Predictions of a model fitted to DFT for materials that may not exist

[ML-r²SCAN] Sc₂O₃ (scandia) in Fddd, (103) face, from the bulk band edges: E_vac − E_VBM = 6.35 eV
[ML-r2SCAN with HSE06's shift] a-Si₁₉.₇B₁₁.₄Na₈.₃O₆₀.₆ (remark: a learned potential made the glass; this method failed a lab check): estimated Tauc gap = 6.82 eV
[an ML model of a dielectric-dependent hybrid + SOC] CaSnO₃/Pb₀.₅Sr₀.₅HfO₃ grown on KNbO₃(001) (remark: this method failed a lab check): VBM of CaSnO₃ relative to Sr₀.₅Pb₀.₅HfO₃ = -1.53 eV
[ML-r²SCAN] Mg₃AgGa₃Si₂ in P-62m: bulk modulus K = 73 GPa